# Neural-network predictions for possibly hypothetical materials (not calculations)

With an ML model of a dielectric-dependent hybrid with spin–orbit coupling, we obtain for the BaHf0.25Sn0.75O3–LaScO3 heterointerface, pseudomorphic on Ba0.5Sr0.5TiO3(001) (remark: this method failed a lab check) a valence band discontinuity ΔEv (positive if higher in BaHf0.25Sn0.75O3) of -0.70 eV.
Calculations on a (201) slab of K2RbBiTe3 [P213] with ML-r2SCAN+rVV10 yield a valence band maximum below the vacuum level of 4.15 eV.
With ML-r2SCAN, we obtain for a neutral O vacancy in BaSi(BO3)2 [R-3] (O-rich) an E_f of 6.28 eV.
Calculations on BaSrBr4 [R-3m] with ML-HSE06 yield a predicted band gap of 5.47 eV.